Estimated by a model fitted to DFT

Within ML-predicted r2SCAN+rVV10, AgMg (110) in contact with RhSi (001) (FeSi structure) (remark: this method has passed no lab check, and failed one on pairs that react) is found to have an ideal work of separation (W$_{sep}$) of 2.4 J/m2.
P21/m TaSe3(10-1) on Pmmn Ag3Sn(100) was studied in ML-predicted r2SCAN+rVV10, where its separation work equals 0.49 J/m2.
OsP$_2$ (101) covered by Nb (110) was studied in ML-predicted r2SCAN+rVV10 (remark: this method failed a lab check: work of separation), where its separation work equals 4.39 J/m2.
α-W (100) covered by Hf$_3$Te$_2$ (001) was studied in ML-predicted r2SCAN+rVV10, where its separation work equals 1.87 J/m2.
YOF (0001) covered by TaS$_2$ (0001) was studied in ML-predicted r2SCAN+rVV10 (remark: this method failed a lab check: work of separation), where its separation work equals 0.3 J/m2.
Pt$_2$Si (101) covered by Hf$_2$Ge (112) was studied in ML-predicted r2SCAN+rVV10, where its separation work equals 3.8 J/m2.
P63/mcm Ti5Si3(10-11) on I4/mmm In(101) was studied in ML-predicted r2SCAN+rVV10, where its separation work equals 2.29 J/m2.
Within ML-predicted r2SCAN+rVV10, Sc$_2$C (01-11) covered by Bi (01-12) is found to have a separation work of 1.8 J/m2.
Fd-3m LiGa(111) on Pm-3m FeRh(111) was studied in ML-predicted r2SCAN+rVV10, where its separation work equals 2.62 J/m2.
R32 Ni3Se2(10-11) on Fd-3m ZnGa2O4(100) was studied in ML-predicted r2SCAN+rVV10 (remark: this method failed a lab check: work of separation), where its separation work equals 1.24 J/m2.
PrOCl (001) covered by CdTe (100) was studied in ML-predicted r2SCAN+rVV10, where its separation work equals 0.22 J/m2.
Pm-3m KZnF3(100) on Fm-3m NaI(100) was studied in ML-predicted r2SCAN+rVV10, where its separation work equals 0.45 J/m2.